* In0.125Ga0.875As0.8125P0.1875/In0.3125Al0.6875As0.125P0.875 on GaAs(001): ML-HSE06 with spin–orbit coupling (remark: this method failed a lab check) VBO (first layer − the second layer) 0.70 eV
* InP/In0.875Ga0.125As0.5P0.5 on GaSb(001): ML-HSE06 with spin–orbit coupling (remark: this method failed a lab check) VBO (first layer − the second layer) -0.18 eV
* In0.3125Al0.6875As/Al0.25Ga0.75As on Ge(110): ML-HSE06 with spin–orbit coupling (remark: this method failed a lab check) VBO (first layer − the second layer) -0.06 eV
* Si₀.₉₆₈₇₅Sn₀.₀₃₁₂₅/Si₀.₈₁₂₅Ge₀.₁₈₇₅ heterojunction on GaAs(110): ML-HSE06 with spin–orbit coupling (remark: this method failed a lab check) VBO (first layer − the second layer) -0.04 eV